Within ML-r2SCAN+rVV10, non-crystalline In0.77Mg0.23O1.38 (remark: a learned potential made the glass) is found to have a density of 6.2 g/cm³.
Within ML-r2SCAN+rVV10, non-crystalline Hf0.49Si0.28Zr0.12Ti0.11O2 (remark: a learned potential made the glass) is found to have a density of 6.3 g/cm³.
non-crystalline In0.51Ge0.27Sn0.22O1.745 was studied in ML-r2SCAN+rVV10 (remark: a learned potential made the glass), where its density equals 6.2 g/cm³.
Within ML-r2SCAN+rVV10, amorphous Zn80Ga10In10 oxide (remark: a learned potential made the glass) is found to have a density of 5.7 g/cm³.